Surrogate-model predictions

[estimated HSE06] monoclinic HfO2, Ta_Hf–Ni_i center: E_bind (positive if bound) for neutral defects = 0.41 eV
[surrogate HSE06] rhombohedral perovskite LaAlO3, As_O–Mn_La center: E_bind (positive if bound) for neutral defects = 1.86 eV
[ML-estimated r²SCAN] CdTe, interstitial helium (He_i) diffusion, neutral charge state: migration barrier = 0.62 eV
[ML-HSE06] Si, cobalt interstitial defect neighboring a vanadium interstitial defect: E_bind (positive if bound) for (Co_i-vanadium_i)^{+1} formed from Co_i^{+1} + vanadium_i^{0} = 0.59 eV
[surrogate HSE06] rutile GeO2, Mg_Ge–N_i center (remark: shallow levels aren't counted): transition level ε(+1/0) measured from the VBM = 1.43 eV
[estimated HSE06] ZnO, H_i–Mn_i center: E_bind (positive if bound) for (H_i-Mn_i)^{+2} formed from H_i^{+1} + Mn_i^{+1} = -0.13 eV
[ML-predicted r²SCAN] 4H-SiC, V_Si-mediated Ru_Si diffusion, 2+ charge state: migration barrier = 5.83 eV
[surrogate HSE06] zinc-blende GaAs (space group F-43m), B on Ga's site next to Y on Ga's site: E_bind (positive if bound) for Fermi energy at mid-gap = 0.18 eV
[ML-HSE06] wurtzite GaN (space group P63mc), Ta on Ga's site next to Zn on Ga's site (remark: shallow levels aren't counted): transition level ε(+1/0) measured from the VBM = 2.96 eV
[ML-estimated HSE06] AlN, Mn_Al–W_Al center: E_bind (positive if bound) for neutral defects = 2.45 eV
[surrogate HSE06] monoclinic ZrO2 (space group P21/c), Ca_Zr–Hf_Zr center: E_bind (positive if bound) for (Ca_Zr-Hf_Zr)^{-2} formed from Ca_Zr^{-2} + Hf_Zr^{0} = 0.02 eV
[surrogate HSE06] C (space group Fd-3m), P_C–Fe_i center: E_bind (positive if bound) for Fermi energy at mid-gap = -0.81 eV
[ML-HSE06] β-Si3N4, Hf_Si–V_N center: E_bind (positive if bound) for (Hf_Si-V_N)^{+3} formed from Hf_Si^{0} + V_N^{+3} = 1.05 eV
[ML-HSE06] 2H-WS2 (space group P63/mmc), interstitial Cr next to interstitial Cr: E_bind (positive if bound) for Fermi energy at the valence band edge = -0.92 eV
[ML-predicted HSE06] tetragonal SrTiO3 (space group I4/mcm), F on O's site next to Ge on Sr's site: E_bind (positive if bound) for (F_O-Ge_Sr)^{+1} formed from F_O^{+1} + Ge_Sr^{0} = 0.11 eV
[ML-HSE06] zircon-type HfSiO4, Sn_Hf–V_O center (remark: shallow levels aren't counted): transition level ε(+2/0) measured down from the CBM = 4.39 eV
[ML-predicted HSE06] zinc-blende SiGe (space group F-43m), F_Ge–P_Si center, an ordered alloy (remark: shallow levels aren't counted): transition level ε(0/-1) measured down from the CBM = 0.09 eV
[ML-estimated HSE06] cubic Y2O3 (space group Ia-3), Ba on Y's site next to a vacancy of Y: E_bind (positive if bound) for (Ba_Y-V_Y)^{-1} formed from Ba_Y^{-1} + V_Y^{0} = 0.79 eV
[ML-predicted HSE06] c-In2O3, C_i–K_i center: E_bind (positive if bound) for (C_i-K_i)^{+1} formed from C_i^{0} + K_i^{+1} = 0.41 eV
[ML-predicted r²SCAN] InP, interstitial nickel (Ni_i) diffusion, 2+ charge state: migration barrier = 0.96 eV
[ML-estimated HSE06] α-quartz SiO2 (space group P3221), Ca on Si's site next to interstitial Na: E_bind (positive if bound) for (Ca_Si-Na_i)^{+2} formed from Ca_Si^{+1} + Na_i^{+1} = 0.18 eV
[ML-estimated HSE06] GaSb, interstitial zirconium (Zr_i) diffusion, 2+ charge state: migration barrier = 1.64 eV
[ML-HSE06] zircon-type ZrSiO4, Li_Zr–Ti_Zr center (remark: shallow levels aren't counted): transition level ε(-1/-3) measured from the VBM = 1.66 eV
[ML-HSE06] corundum (Al2O3), W_Al–H_i center: E_bind (positive if bound) for (W_Al-H_i)^{-3} formed from W_Al^{-2} + H_i^{-1} = 0.27 eV
[ML-r²SCAN] TiN, V_N-mediated W_N diffusion: migration barrier = 3.79 eV
[ML-predicted r²SCAN] ZnS (space group F-43m), Hf migration by the interstitial mechanism, zinc-blende, charge +3: migration barrier = 1.38 eV
[surrogate HSE06] Si2N2O (space group Cmc21), Mo on Si's site next to P on Si's site: E_bind (positive if bound) for (Mo_Si-P_Si)^{-3} formed from Mo_Si^{-2} + P_Si^{-1} = 0.11 eV
[ML-estimated r²SCAN] Sc2O3 (space group Ia-3), B migration by the interstitial mechanism, bixbyite, charge +1: migration barrier = 1.63 eV
[ML-predicted HSE06] 2H-MoS2, F_S–Na_Mo center: E_bind (positive if bound) for Fermi energy at the valence band edge = 2.15 eV
[surrogate HSE06] MgO, Sr_Mg–V_Mg center: E_bind (positive if bound) for neutral defects = 1.22 eV
[surrogate HSE06] HfZrO4 (space group Pc), Mg_Hf–F_i center, an ordered alloy: E_bind (positive if bound) for (Mg_Hf-F_i)^{-1} formed from Mg_Hf^{-1} + F_i^{0} = 1.39 eV
[surrogate HSE06] rutile (TiO2), Be_Ti–Lu_Ti center (remark: shallow levels aren't counted): donor ionization energy (+1/0) = 2.93 eV